| Crystal | Symmetry | Theory | m*_pol (electron) [m₀] |
|---|---|---|---|
| Sr16Ca7HgAs14P2 | Cm | ML-r2SCAN+rVV10 and r2SCAN | 0.48 |
| Na6MgO4 | P63mc | ML-r2SCAN meta-GGA | 0.69 |
| Na5InSe4 | P21/m | ML-r2SCAN meta-GGA | 0.337 |
| Na5SnP3 | P21/c | ML-r2SCAN meta-GGA | 0.49 |
| Y2Al3In3N8 | P2/m | ML-r2SCAN meta-GGA | 0.281 |
| Hf15TaO32 | P1 | ML-r2SCAN meta-GGA | 6.2 |
| Be8Mo7CN16 | P4mm | ML-r2SCAN meta-GGA | 0.93 |
| Ca2CdBiSb | P21/m | ML-r2SCAN+rVV10 and r2SCAN | 0.235 |
| Cd3TeH12C11O7 | P-1 | ML-r2SCAN meta-GGA | 5.1 |
| ScLaO3 | P63cm | ML-r2SCAN meta-GGA | 2.33 |
| ZnIn2Se2S2 | C2 | ML-r2SCAN+rVV10 and r2SCAN | 0.194 |
| SrAl2Si2O8 | P-3c1 | ML-r2SCAN meta-GGA | 0.86 |
| Ti(NbO4)F | C2/c | ML-r2SCAN meta-GGA | 2.71 |
| Cs2Y2B2SO10 | P21/c | ML-r2SCAN meta-GGA | 1.26 |
| LuNiSb | F-43m | ML-r2SCAN meta-GGA | 0.80 |
| LaSCl | Pnma | ML-r2SCAN+rVV10 and r2SCAN | 1.39 |
| Ra2LuBiO6 | Fm-3m | ML-r2SCAN meta-GGA | 0.45 |
| AlSc3Te6 | Pmna | ML-r2SCAN meta-GGA | 0.75 |
| C6H6LiP5 | Pmmn | ML-r2SCAN+rVV10 and r2SCAN | 1.48 |
| Bi2Sb2TeS5 | C2/m | ML-r2SCAN+rVV10 and r2SCAN | 0.263 |
| La2Mo3O12 | C2/c | ML-r2SCAN meta-GGA | 9.4 |
| Au2CdSiS4 | Pmn21 | ML-r2SCAN meta-GGA | 0.271 |
| NaBiS2 | Ccc2 | ML-r2SCAN+rVV10 and r2SCAN | 0.41 |
| Na2NiO2 | Immm | ML-r2SCAN+U | 3.20 |
| Sc2WO6 | Pmn21 | ML-r2SCAN meta-GGA | 4.6 |
| ordered K0.875Rb0.125H | Fm-3m | ML-r2SCAN+rVV10 and r2SCAN | 1.03 |
| MgRh2O4 | Fd-3m | ML-r2SCAN meta-GGA | 0.80 |
| SrAl2O4 | Ama2 | ML-r2SCAN meta-GGA | 0.87 |
| K2Te2 | Pbam | ML-r2SCAN+rVV10 and r2SCAN | 1.44 |
| AcAlS3 | Pnma | ML-r2SCAN meta-GGA | 0.74 |
| SeS | P212121 | ML-r2SCAN+rVV10 and r2SCAN | 1.14 |
| SmAg3Se3 | R-3 | ML-r2SCAN meta-GGA | 0.186 |